PbI₂ monolayer in contact with CoSi₂(110) was studied in ML-r²SCAN+rVV10 with HSE06 band edges (remark: this method failed a lab check), where its Schottky barrier to the conduction band equals 0.50 eV.
Cs₄SbAs₃H₆O₁₅ (space group P2₁) was studied in ML-DFT-HSE06, where its estimated bandgap energy equals 5.20 eV.